Surrogate-model predictions

formula & space group & system & theory & result \\
\hline
calcium fluoride & Fm-3m & Al dopant on a Ca site adjacent to a Nb dopant on a Ca site & ML-estimated DFT-HSE06 & E$_{bind}$ (Al$_{\mathrm{Ca}}$ (q = +1) + Nb$_{\mathrm{Ca}}$ (q = +3) -> (Al$_{\mathrm{Ca}}$–Nb$_{\mathrm{Ca}}$) (q = +4), energy cost of separating the pair) -0.43 eV \\
gallium arsenide & - & Ag dopant on a Ga site adjacent to a Ta dopant on a Ga site & ML-predicted DFT-HSE06 & E$_{bind}$ (neutral defects, energy cost of separating the pair) 1.94 eV \\